A machine-learned model estimated all of the following values to approximate the stated functional; they are not calculations or measurements. Some random noise has been added.

Within the ML-predicted HSE06 approximation, the trapping energy (energy released when the neutral cluster binds one more neutral interstitial) for the defect in silicon made by adding the F interstitial to the dopant-decorated vacancy Sn3V takes the value 2.2 eV.
The binding energy (energy released when two neutral defects form a neutral pair) for Sb on the Si sublattice with Li at a site normally held by Si as its nearest neighbour in SiGe, ordered as zinc blende (the real alloy is random), according to ML-predicted HSE06, is 0.98 eV.
Method: ML-predicted HSE06; property: trap binding energy (last interstitial only, all species neutral, positive if trapped); structure: the defect in Ge made by adding a single Cr interstitial to a dopant-vacancy complex of composition Si4V; value: 3.8 eV.
Method: ML-predicted HSE06; property: interstitial-to-cluster binding energy; structure: interstitial S trapped by a vacancy whose nearest neighbours include three Te in Ge (Fd-3m) (remark: all defects neutral); value: 1.2 eV.
Within ML-predicted HSE06, the neutral-state binding energy for a pair of adjacent defects in SiGe (F-43m) comprising W occupying one Ge site and the Co_i defect comes to about 1.8 eV.
Note that the ML-predicted HSE06 defect-pair binding energy for a pair of adjacent defects in SiGe comprising the Na interstitial and one Ni atom in an interstitial position (remark: all defects neutral) is 1.1 eV.
The ML-predicted HSE06 result for the cumulative binding energy of the GaS2V cluster in Ge (remark: all defects neutral) is 4.8 eV.
If ML-predicted HSE06 is used for Mo at an interstitial site directly beside the Sr-on-Ge substitution in germanium, the resulting pair dissociation energy (energy needed to split the neutral pair into isolated neutral defects) is 2.3 eV.
When the nearest-neighbour pair of Pd on the Si sublattice and Y substituting for Si in SiGe (remark: all defects neutral) is treated with ML-predicted HSE06, the binding energy is about 0.93 eV.
ML-predicted HSE06 puts the binding energy for a substitutional La atom in the first coordination shell of the Ti_Si substitutional defect in Si (remark: all defects neutral) at 2.70 eV.
For a defect pair in SiGe with substitutional Br on the Si site next to the S interstitial (remark: all defects neutral), the defect-pair binding energy at the ML-predicted HSE06 level of theory is 2.0 eV.
The ML-predicted HSE06 binding energy (drop in energy from two distant neutral defects to one neutral pair) for Ge (Fd-3m) with the Br_Ge substitutional defect sitting right next to the Nb_i defect is about 2.57 eV.
Turning to Al at an interstitial site attached to a vacancy with one S on neighbouring lattice sites in silicon, the ML-predicted HSE06 interstitial binding energy (relative to the existing neutral cluster and a distant neutral interstitial, positive if bound) amounts to about 5.2 eV.
The ML-predicted HSE06 prediction for the neutral binding energy (referenced to the two isolated neutral defects, positive if pairing is favoured) of SiGe, ordered as zinc blende (the real alloy is random) with vanadium on the Ge sublattice sitting right next to the Ag-on-Si substitution is 1.19 eV.
The pair binding energy that ML-predicted HSE06 assigns to one Co atom in an interstitial position next to Be occupying one Si site in SiGe (remark: all defects neutral) is 1.5 eV.
